Task: estimate the ML-r2SCAN+rVV10 result for two-layer In2S3 (remark: this method failed a lab check).
Answer: W_sep 0.311 J/m^2

Q: What does ML-r2SCAN+rVV10 give for two-layer TeS2 (remark: this method failed a lab check)?
A: The W_sep is 0.276 J/m^2.

Task: estimate the ML-r2SCAN+rVV10 result for two-layer VOBr2 (remark: this method failed a lab check).
Answer: W_sep 0.235 J/m^2

Q: What does ML-r2SCAN+rVV10 give for bilayer SrI2 (remark: this method failed a lab check)?
A: The W_sep is 0.180 J/m^2.

Task: estimate the ML-r2SCAN+rVV10 result for two-layer CaMgBi2Se6 (remark: this method failed a lab check).
Answer: W_sep 0.325 J/m^2

Task: estimate the ML-r2SCAN+rVV10 result for two-layer AsRe3 (remark: this method failed a lab check).
Answer: W_sep 0.456 J/m^2

Q: What does ML-r2SCAN+rVV10 give for bilayer LuI(OH)2 (group 62) (remark: this method failed a lab check)?
A: The W_sep is 0.650 J/m^2.

Task: estimate the ML-r2SCAN+rVV10 result for two-layer Nb2PtSe6 (remark: this method failed a lab check).
Answer: W_sep 0.354 J/m^2